Properties predicted by machine learning (not first-principles results)

ML-r2SCAN+rVV10 with HSE06 band edges run on Immm Sr2PdO3(001) on P-421m BaTe3(100) finished: VBO (Sr2PdO3 relative to BaTe3) = 0.30 eV
ML-r²SCAN run on Sr2(CN2)Br2 (C2/m), (001) surface finished: ionization potential = 6.40 eV
ML-PBE0 run on holmium orthoaluminate perovskite finished: static dielectric constant ε_0 = 16.1
ML-HSE06+SOC run on SiGe (Ge fraction 0.09375)–SiGe (Ge fraction 0.34375) heterointerface on a (001) Ge substrate (remark: this method failed a lab check) finished: VBO (Si0.90625Ge0.09375 relative to Si0.65625Ge0.34375) = -0.12 eV
ML-r2SCAN+rVV10 run on Rh(001) on LiYF4(112) (scheelite structure) (remark: this method failed a lab check) finished: work of interfacial separation per unit area = 0.63 J/m^2
ML-r2SCAN+U+rVV10 run on GaNiF5 (C222_1, orthorhombic) finished: electron effective mass m* = 5.8 m0
ML-HSE06 run on PtCuRbS3 (P-31m, trigonal), (2-1-12) surface, from the bulk band edges finished: ionization potential = 5.07 eV
ML-HSE06 run on dicesium oxalate (P2_1/c, monoclinic), N(O) defect (remark: further charges may be stable) finished: ε(+1/0) − E_v = 2.60 eV
ML-r2SCAN+rVV10 with HSE06 band edges run on monolayer MoTe2 on Td-WTe2 (remark: this method failed a lab check) finished: φ_Bn = 0.97 eV
ML-r²SCAN run on Pt in the Ir matrix (T = 600 K) finished: free energy of grain boundary segregation = -0.32 eV
ML-r2SCAN+rVV10 run on monolayer α-In2Se3 (octahedral In down) supported on Au(111) finished: work of separation without relaxation = 0.72 J/m^2
an ML model of a learned potential run on amorphous Sb78Sc18Y4 oxynitride with 27% N finished: density = 5.03 g/cm^3
ML-r2SCAN with HSE06 band edges run on InVO4 (Cmcm), F on O's site (remark: further charges may be stable) finished: ε(0/−1) − E_v = 4.57 eV
ML-r2SCAN+rVV10 run on Pm-3m ScRh3(110) on a Fddd RuGa2(010) substrate (remark: this method failed a lab check) finished: interface separation energy = 4.23 J/m^2
an ML model of the study of adsorption in HSE06 (starting from r2SCAN's structures) run on Pd7In14Ti9MgHf2 (P1, triclinic), (111) surface finished: HSE06-calculated oxygen adsorption energy ΔE_O = -2.21 eV
ML-HSE06 run on NdPoF (P4/nmm, tetragonal) (remark: 4f levels left out) finished: estimated E_gap = 0.95 eV